Rough figures, taken from calculations and perturbed at random

## baddeleyite-type HfO2, Al incorporated on the Hf sublattice adjacent to F incorporated on the O sublattice
approximate HSE06 hybrid DFT results
complex binding energy (energy cost of separating the pair) for EF at the CBM: 0.51 eV

## 4H-SiC, Si-on-C antisite adjacent to F at an interstitial site
approximate HSE06 hybrid DFT results
complex binding energy (energy cost of separating the pair) for neutral defects: 1.48 eV

## alpha-Al2O3 [R-3c], Ca on Al's site next to N on O's site
approximate HSE06 hybrid DFT results
complex binding energy (energy cost of separating the pair) for neutral defects: 1.99 eV

## wurtzite GaN, Fe incorporated on the Ga sublattice adjacent to Li incorporated on the Ga sublattice
approximate HSE06 hybrid DFT results
complex binding energy (energy cost of separating the pair) for Fe_{Ga}^0 + Li_{Ga}^0 ⇌ (Fe_{Ga}-Li_{Ga})^0: 0.57 eV